{"compound": "BaSrCdAsP", "space_group": "P-1", "method": "ML-HSE06", "electronic dielectric constant": 8.5}
{"compound": "La2CrN4", "space_group": "Pnma", "method": "ML-r2SCAN", "electronic dielectric constant": 7.74}
{"compound": "orthorhombic NiSO₄", "space_group": "No. 63", "method": "ML-HSE06", "electronic dielectric constant": 3.01}
{"compound": "orthorhombic ZnAs₂O₄", "space_group": "No. 57", "method": "ML-HSE06", "electronic dielectric constant": 3.62}
{"compound": "monoclinic Ca₂O₂F₂", "space_group": "No. 12", "method": "ML-HSE06", "electronic dielectric constant": 2.47}
{"compound": "orthorhombic K₃ClF₂", "space_group": "No. 71", "method": "ML-HSE06", "electronic dielectric constant": 2.05}
{"compound": "PbSi3O8", "space_group": "P3221", "method": "ML-r2SCAN", "high-frequency dielectric constant ε∞ (r2SCAN)": 2.91}
{"compound": "GaBSb2", "space_group": "I-42d", "method": "ML-r²SCAN and r²SCAN+rVV10", "electronic dielectric constant": 14.6}
{"compound": "orthorhombic Y₂Ba₃O₆", "space_group": "No. 55", "method": "ML-HSE06", "electronic dielectric constant": 3.62}
{"compound": "trigonal V₂Zn₂Mg₂O₉", "space_group": "No. 165", "method": "ML-r2SCAN", "high-frequency dielectric constant ε∞ (r2SCAN)": 5.06}
{"compound": "Rb4SrCaTe2Se2", "space_group": "C2/c", "method": "ML-r²SCAN+rVV10 and HSE06", "electronic dielectric constant": 3.64}
{"compound": "BaIn2Se4", "space_group": "Pnma", "method": "ML-r2SCAN", "high-frequency dielectric constant ε∞ (r2SCAN)": 7.70}
{"compound": "Y4SiO8", "space_group": "Pnma", "method": "ML-r2SCAN", "electronic dielectric constant": 3.63}
{"compound": "BaSi(PO4)2", "space_group": "C2/m", "method": "ML-r2SCAN", "electronic dielectric constant": 2.74}
{"compound": "tetragonal SrSeO₄", "space_group": "No. 141", "method": "ML-r2SCAN", "electronic dielectric constant": 2.69}
{"compound": "monoclinic C₈H₁₂O₂", "space_group": "No. 4", "method": "ML-r2SCAN", "high-frequency dielectric constant ε∞ (r2SCAN)": 2.50}